compound	symmetry	functional	interband ε2 (1.5 eV)
tetragonal CaMg$_{14}$Sc	P4/mmm, #123	ML-r2SCAN	28
rhombohedral Nd$_6$ZrAl$_7$Tc$_2$	R3m, #160	ML-r2SCAN	30
monoclinic Ca$_2$HfTiAs$_4$	C2/m, #12	ML-r2SCAN	18
monoclinic Li$_3$LaPd$_2$	C2/m, #12	ML-r2SCAN	18
hexagonal Nb$_4$C$_2$BiSe	P-6m2, #187	ML-r2SCAN	30
orthorhombic AgPd$_3$Ta$_2$	Cmmm, #65	ML-r2SCAN	28
BaNa9Sr2Ca9	P63mc	ML-r2SCAN	5.0
orthorhombic BaLa$_2$Mn$_6$Si$_6$	Immm, #71	ML-r2SCAN	19
orthorhombic Sc$_3$Pd$_2$Si$_7$	Cmmm, #65	ML-r²SCAN+rVV10	31
CaCuAl3	Pnma	ML-r2SCAN	28
trigonal Ta$_3$Nb$_8$Sc	P3m1, #156	ML-r2SCAN	29
tetragonal CrInIr$_2$Au$_4$	P4/mmm, #123	ML-r2SCAN	30
orthorhombic Mn$_5$V$_{12}$Zn$_8$Fe$_{15}$	Cmmm, #65	ML-r2SCAN	32
orthorhombic Pd$_{14}$InGa	Fmm2, #42	ML-r2SCAN	28
rhombohedral GaGe$_2$Bi	R3m, #160	ML-r²SCAN+rVV10	16
hexagonal Ni$_2$TaB$_6$	P6/mmm, #191	ML-r2SCAN	22